Surrogate-model predictions

estimated r2SCAN+rVV10 gives B2 ThTe (110) grown on A15 Nb3Au (100) a work of separation of 2.57 J/m².
estimated r2SCAN+rVV10 gives orthorhombic perovskite KNbO3 (100) grown on cubic CdS (100) a work of separation of 1.01 J/m².
estimated r2SCAN+rVV10 gives anti-ThCr2Si2-type Gd2BiO2 (101) grown on pyroxene-type BiGaO3 (001) (remark: this method failed a lab check: work of separation) a work of separation of 1.36 J/m².
estimated r2SCAN+rVV10 predicts that tetragonal PdHg (110) grown on hexagonal LaSeF (0001) (remark: this method failed a lab check: work of separation) has a work of separation of 0.95 J/m².
estimated r2SCAN+rVV10 gives tetragonal YSi2 (001) grown on orthorhombic SrBi2Ta2O9 (100) (remark: this method failed a lab check: work of separation) a work of separation of 2.17 J/m².
estimated r2SCAN+rVV10 gives I4/mcm Zr2Si(001) on I4/mmm In(110) a work of separation of 2.6 J/m².
estimated r2SCAN+rVV10 predicts that CoAl (110)/B-terminated aluminium diboride-structured MgB2 (10−14) (remark: this method has passed no lab check, and failed one on pairs that react) has a work of separation of 2.52 J/m².
estimated r2SCAN+rVV10 gives tetragonal CoPt (101) grown on hexagonal Ti2AlC (0001) a work of separation of 5.19 J/m².
estimated r2SCAN+rVV10 gives P63/mmc MoTe2(0001) on Cmcm CaPtO3(001) a work of separation of 0.38 J/m².
estimated r2SCAN+rVV10 predicts that body-centered cubic W (110) grown on cubic ScNiSb (110) (remark: this method failed a lab check: work of separation) has a work of separation of 3.75 J/m².
estimated r2SCAN+rVV10 predicts that hexagonal TaSi2 (0001) grown on cubic LaS (100) has a work of separation of 2.14 J/m².
estimated r2SCAN+rVV10 predicts that hexagonal Li3P (10-10) grown on stannite-type Cu2CdSnTe4 (101) has a work of separation of 0.81 J/m².
estimated r2SCAN+rVV10 gives CsCl-type HoRh (111) grown on hexagonal WC (10-10) a work of separation of 3.88 J/m².
estimated r2SCAN+rVV10 gives Pm-3m YbPd(110) on P63/mmc Nb2GaC(0001) a work of separation of 3.14 J/m².
estimated r2SCAN+rVV10 predicts that I4/mcm Nb5Si3(101) on C2/c Ta2O5(100) (remark: this method failed a lab check: work of separation) has a work of separation of 2.34 J/m².
estimated r2SCAN+rVV10 gives P4/mmm PdHg(101) on I-43m Pd16S7(110) a work of separation of 2.2 J/m².
estimated r2SCAN+rVV10 predicts that P63/mmc CuS(0001) on R-3 CaSnO3(0001) (remark: this method failed a lab check: work of separation) has a work of separation of 0.9 J/m².
estimated r2SCAN+rVV10 predicts that B2 SmRh (100) grown on wolframite-type InNbO4 (11-1) (remark: this method failed a lab check: work of separation) has a work of separation of 2.84 J/m².
estimated r2SCAN+rVV10 gives Al (001)/N-terminated ε-Fe2N-structured Ta2N (11−21) (remark: this method has passed no lab check, and failed one on pairs that react) a work of separation of 2.04 J/m².
estimated r2SCAN+rVV10 predicts that tetragonal Co2B (101) grown on cubic RuSi (110) (remark: this method failed a lab check: work of separation) has a work of separation of 4.61 J/m².
estimated r2SCAN+rVV10 gives cubic LaPd3 (111) grown on cubic PbS (100) (remark: this method failed a lab check: work of separation) a work of separation of 1.42 J/m².
estimated r2SCAN+rVV10 gives orthorhombic LiC (112) grown on monoclinic NdSe2 (100) a work of separation of 0.63 J/m².
estimated r2SCAN+rVV10 predicts that cubic ZrRh3 (111) grown on hexagonal SrPd5 (0001) has a work of separation of 4.11 J/m².
estimated r2SCAN+rVV10 predicts that W(110) on Ti-ended CaTiO3(010) (orthorhombic perovskite structure) (remark: this method failed a lab check: a work of adhesion's change between two substrates) has a work of separation of 2.67 J/m².
estimated r2SCAN+rVV10 predicts that cubic TiIr3 (110) grown on tetragonal MoSi2 (001) has a work of separation of 5.29 J/m².
estimated r2SCAN+rVV10 gives NaCl-type InTe (110) grown on cubic AcH2 (110) a work of separation of 1.73 J/m².
estimated r2SCAN+rVV10 gives cubic SrHg (110) grown on L12-ordered CuAu3 (111) a work of separation of 2.07 J/m².
estimated r2SCAN+rVV10 predicts that hexagonal InN (11-20) grown on orthorhombic Zn2SnO4 (001) [spinel (100)] has a work of separation of 1.86 J/m².
estimated r2SCAN+rVV10 predicts that Rh (001)/rock salt-structured VC (001) (remark: this method has passed no lab check, and failed one on pairs that react) has a work of separation of 3.84 J/m².
estimated r2SCAN+rVV10 gives orthorhombic RbO (001) grown on cubic Ge (100) a work of separation of 0.44 J/m².
estimated r2SCAN+rVV10 predicts that I4/mcm Mo5Si3(110) on Pm-3m ZrRh3(110) has a work of separation of 4.96 J/m².
estimated r2SCAN+rVV10 predicts that tetragonal Na2HgO2 (110) grown on cubic GeTe (110) has a work of separation of 0.49 J/m².